Values estimated by a neural network for possibly hypothetical materials (not calculations):

Formula; Theory; Interface energy [J/m²]
Ta5Si3 on ZnTe(110); ML-r2SCAN; 1.59
Nb3Os/diamond(100) stack; ML-r2SCAN; 3.73
Ti5Si3/GaN(000-1) stack; ML-r2SCAN; 0.45
Y2In/Si(110) stack, with segregated In; ML-r2SCAN; -0.32
RhPb on CdSe(0001); ML-r2SCAN; 0.34
LaSe/6H-SiC(0001) stack; ML-r2SCAN; 2.10
MnSi/diamond(110) stack; ML-r2SCAN; 4.50
Nb5Te4/AlP(001) stack; ML-r2SCAN; 0.84
Au3Cu/CdZnTe2(110) stack; ML-r2SCAN; 0.65
Pd2Si on c-BN(001); ML-r2SCAN; 4.70
Na/4H-SiC(0001) stack; ML-r2SCAN; 1.97
CaGe on Ge(110); ML-r2SCAN; 0.54
Pd3Pb on AlGaN2(10-10); ML-r2SCAN; 1.80
LaZn on InAlAs2(110); ML-r2SCAN; -1.58
HfNi2Si2/GaSb(110) stack; ML-r2SCAN; 1.17
Pt7Cu/GaSb(100) stack; ML-r2SCAN; -0.75
TiB2/GaSb(110) stack; ML-r2SCAN; 2.10
LaH2 on Ge(110); ML-r2SCAN; -0.21
WGe2/ZnO(000-1) stack; ML-r2SCAN; 1.35
YSe/AlGaN2(0001) stack; ML-r2SCAN; 0.46
Nb5Si3/β-Ga2O3(100) stack; ML-r2SCAN; 0.83
Pd2Ge/ZnSe(001) stack; ML-r2SCAN; 1.18
ZrRh3/ZnSe(001) stack; ML-r2SCAN; 0.35
VNi2/GaN(000-1) stack; ML-r2SCAN; 1.82
HfRu on GaSb(110); ML-r2SCAN; 0.90
Nb3Pt/Si(100) stack, with segregated Sr; ML-r2SCAN; 0.40
ScCu2Ga/AlN(000-1) stack; ML-r2SCAN; 1.22
V3Rh/In2AsP(001) stack; ML-r2SCAN; 0.54
NbPtSi/c-BN(110) stack; ML-r2SCAN; 3.93
VB/β-Ga2O3(-201) stack; ML-r2SCAN; 0.65
NbAl3/SiGe(110) stack; ML-r2SCAN; 1.29
NbPd3/4H-SiC(000-1) stack; ML-r2SCAN; 1.27